Properties predicted by machine learning for known or invented materials

Formula; Space group; Method; Predicted VBM–CBM gap [eV]
Hf4Co6Ni6Te21; P2/m, monoclinic; ML-r²SCAN; 0.00